Compound, Symmetry, System, Functional, Remark, Result
amorphous Si78Al11Y11 oxide, -, -, ML-r2SCAN, a learned potential made the glass, estimated gap with tail states 4.8 eV
CrIr2O7, Cmc21, -, "ML-r2SCAN, from the Fermi surface", -, mean plasma frequency 1.7 eV
Sn3Te, P4/mmm, (100)-oriented surface, ML-r2SCAN+rVV10, -, surface energy 0.5 J/m2
Nb4TeSe3SO3, Pbam, -, ML-r2SCAN+D4, -, estimated band gap 0.1 eV
Co2MnAl(111)/CdTe(100) junction, -, -, ML-r2SCAN+rVV10, this method failed a lab check, work of separation 2.1 J/m²
CaLaGa2, P4/mmm, -, ML-r2SCAN, -, estimated band gap 0.0 eV
K3Li2Au2F7, Pnnm, -, ML-r2SCAN, -, estimated band gap 2.8 eV
Im-3m W(100) on Pnma MoO3(100), -, -, ML-r2SCAN+rVV10 with HSE06 band edges, this method failed a lab check, electron barrier 0.2 eV
Ba6PdBi2, Fm-3m, -, ML-r2SCAN+rVV10, -, bulk modulus 21 GPa
TaMoN(001) deposited on LiTa3O8(110), -, -, ML-r2SCAN+rVV10 with HSE06 band edges, this method failed a lab check, electron barrier 0.4 eV
HfNa4Sb4, I4/m, (110) surface, ML-PBEsol, -, surface energy 0.3 J/m2
Tm5Ga3O12, I212121, -, ML-r2SCAN and HSE06, -, static dielectric constant 12
amorphous hafnium germanium titanium oxide (Hf0.7Ge0.24Ti0.06O2), -, -, ML-r2SCAN+rVV10, a learned potential made the glass, Young's modulus 124 GPa
GaPSe4, P21/c, -, ML-r2SCAN, -, estimated band gap 1.7 eV
Cs3Tl3In9Si2Au, R-3m, -, ML-r2SCAN, -, bulk modulus 29 GPa
amorphous gallium hafnium oxide (Hf/(Ga+Hf) = 0.28), -, -, ML-r2SCAN with HSE06's shift, a learned potential made the glass; this method failed a lab check, estimated Tauc gap 4.2 eV
monolayer SnS2 on Pt(100), -, -, ML-r2SCAN+rVV10 with HSE06 band edges, this method failed a lab check, electron barrier 0.4 eV
Pt3Cu2Si2, C2/m, -, ML-r2SCAN, -, plasma frequency 5.2 eV
Ca3MgHg4Te2S6, P21/c, "F(Te), under the most favorable growth conditions for the defect", ML-r2SCAN+rVV10 with HSE06 band edges, further charges may be stable, formation energy with Fermi level in mid gap 1.4 eV
In0.875Al0.125As0.6875P0.3125/MgSe0.8125Te0.1875 (substrate: GaAs(001)), -, -, ML-HSE06 + spin-orbit coupling, this method failed a lab check, hole barrier from the first layer into the second 1.1 eV
NbV7Zn2Si2N4, P-6m2, -, ML-r2SCAN, -, formation energy -0.8 eV/atom
Ru(10-10)/monolayer HfSe2, -, -, ML-r2SCAN+rVV10 with HSE06 band edges, this method failed a lab check, electron barrier 0.3 eV
HfPd5Al, P4/mmm, -, ML-r2SCAN, -, estimated band gap 0.0 eV
Rh2S3(100)/InGaP2(100) [zincblende (110)] stack, -, -, ML-r2SCAN+rVV10 with HSE06 band edges, -, valence offset (film less substrate) 0.2 eV